Output of a DFT surrogate.

With ML-r²SCAN, we obtain for La5Yb2ZnCo4Ag4 [P4/mmm] a plasma frequency of 2.51 eV.
With ML-r²SCAN, we obtain for Ti₁₂AgIn₃ [P4/mmm] a plasma frequency of 2.03 eV.
With ML-r2SCAN+rVV10, we obtain for Ba2PdBi3 [Pmm2] a plasma frequency of 2.69 eV.
With ML-r²SCAN, we obtain for Pr₅Al₁₅Co₃₅B₇ [Cm] a plasma frequency of 1.62 eV.
Calculations on HfZr4TiGe4 [P4/m] with ML-r²SCAN yield a plasma frequency of 2.52 eV.
Calculations on Y₄Mg₅Al₁₀Fe₂Ir [Pmm2] with ML-r²SCAN yield a plasma frequency of 2.34 eV.
Calculations on Y₆Hf₂O₂N [P4̄m2] with ML-r2SCAN, from the Fermi surface yield a mean plasma frequency of 2.07 eV.
With ML-r²SCAN, we obtain for Pd14AlSn [I-4] a plasma frequency of 3.58 eV.